Properties predicted by machine learning

When CuInSiS₄ (space group I4̄, #82) is calculated with ML-r²SCAN+rVV10, the shear modulus is 25 GPa.